# Neural-network predictions for real and hypothetical materials

[ML-HSE06 + SOC] junction between Ge and InxAl1−xAs (x = 0.5625), strained to GaAs (001) (remark: this method failed a lab check): hole barrier from Ge into In0.5625Al0.4375As = 0.6 eV